{"compound": "monoclinic Sr₂ZnAsN", "space_group": "P2₁/m", "method": "ML-r²SCAN", "electronic part of the relative permittivity (ε_el)": 7.60}